{"compound": "monoclinic BaNaAgF6", "space_group": "P21", "method": "ML-r²SCAN+U", "mean atomic volume [Å³/atom]": 15.6}